Within ML-DFT (r2SCAN), RbPtIrO$_6$ in P312 is found to have an estimated band gap of 0.08 eV. a film of Mo (110) on CaSnO$_3$ (001) (orthorhombic perovskite structure) was studied in ML-r2SCAN+rVV10 with HSE06 band edges, where its electron barrier equals 0.17 eV. Within ML-r2SCAN with HSE06 band edges, N on O's site in CaZnSi2O6 in C2/c (remark: further charges may be stable) is found to have a transition level above valence band (+1/0) of 0.64 eV. a Rh$_2$Si/AlGaAs$_2$ (110) stack was studied in ML-r2SCAN with HSE06 band edges (remark: this method failed a lab check), where its electron barrier equals 0.84 eV. an Y$_3$Au$_2$/GaN (10-10) stack was studied in ML-DFT (r2SCAN), where its interface energy equals -0.71 J/m². Within ML-DFT (r2SCAN), Hf$_3$V$_{10}$Tc$_4$Mo$_3$ in I4/mmm is found to have an estimated band gap of 0.00 eV. Within ML-r2SCAN+rVV10 with HSE06 band edges, a film of Bi (0001) on CaWO$_4$ (001) (scheelite structure) is found to have an electron barrier of 1.22 eV. Within ML-DFT (r2SCAN), Si$_{0.82}$Mg$_{0.14}$B$_{0.04}$O$_x$ glass (remark: a learned potential made the glass) is found to have a static dielectric constant of 4.48. Within ML-DFT (r2SCAN), a Bi$_3$Sr gate electrode on a-HfO$_2$, with 4.5 interfacial O atoms per nm² (remark: a learned potential made the glass; this method failed a lab check) is found to have an effective work function of 4.34 eV. In$_2$GaSb$_3$ in I-4m2 was studied in ML-G0W0 with spin-orbit coupling, where its estimated band gap equals 0.20 eV. Within ML-r2SCAN+rVV10, amorphous Zn31Te29In28Ge12 oxide (remark: a learned potential made the glass) is found to have a density of 5.79 g/cm³. a cubic KF (100)/rhombohedral RbErS$_2$ (0001) stack was studied in ML-r2SCAN+rVV10 with HSE06 band edges (remark: 4f levels left out), where its valence offset (film less substrate) equals -4.65 eV. the Mg$_{0.75}$Cd$_{0.25}$Te/MgSe interface, (110) orientation, at the in-plane lattice constant of CdTe was studied in ML-HSE06+SOC (remark: this method failed a lab check), where its electron barrier from the first layer into the second equals -0.57 eV. Within ML-DFT (r2SCAN), SmCo₁₂B₆ in R3̄m is found to have a phonon-limited resistivity at 300 K of 35.7 μΩ cm. Sc10Ag3BiTeSe17 in F-43m was studied in ML-DFT (r2SCAN), where its electronic permittivity equals 8.6. the CdSe$_{0.4375}$S$_{0.5625}$/Al$_{0.5}$In$_{0.5}$P interface, (110) orientation, at the in-plane lattice constant of GaAs was studied in ML-HSE06+SOC (remark: this method failed a lab check), where its electron barrier from the first layer into the second equals 0.79 eV.